README: all listed values are machine-learned estimates of what the stated method would give and should not be cited as calculations or measurements. Some random noise has been added.

The best-site segregation energy (interface minus semiconductor interior) for a single As atom replacing Ge at an interface site in the YPt3/Ge (111) stack (remark: an idealized interface), according to ML-estimated r2SCAN, is -1.75 eV.
Next is Ba on Ge's site next to interstitial Ti in rutile GeO2 (P42/mnm), where ML-estimated HSE06 puts the binding energy (positive if they attract) (between neutral defects) at 6.4 eV.
For the H-on-Mo substitution and the Li adatom in adjacent positions in the 1L MoTe2 lattice, ML-estimated HSE06 gives the neutral binding energy (referenced to the two isolated neutral defects, positive if pairing is favoured) as about 1.8 eV.
The ML-estimated r2SCAN prediction for the interfacial dopant segregation energy of the Mg_Ge substitutional defect located at the Ge (001)/Bi (arsenic type) boundary (remark: an idealized interface) is -1.0 eV.
Within the ML-estimated HSE06 approximation, the pairing energy for neutral defects (positive if bound) for a vacancy of N next to In on B's site in h-BN (P63/mmc) takes the value 4.92 eV.
Property: binding energy Eb for neutral defects (energy released on pairing); system: the As_{Ce}-Cuᵢ complex in ceria (CeO₂); ML-estimated HSE06 value: 2.86 eV.
Going by ML-estimated HSE06, the binding energy E_b (neutral pair from neutral constituents, positive means attraction) for Se on Si's site next to interstitial W in zinc-blende SiGe (F-43m, an ordered alloy) should be 0.8 eV.
